Estimates, from a fitted model

Each compound, then its ML-estimated Debye temperature Θ_D [K]
YFe₆Si₆ (Cmcm): 631
Zr₂Al₀.₃Bi₀.₇C: 368
Zr₃Sb: 213
ordered Al₀.₅In₀.₅Pd: 263
CuCoSn: 326
Ni₂.₂₅Co₀.₇₅B: 462
ScMnP: 490
Fe₂S₃: 376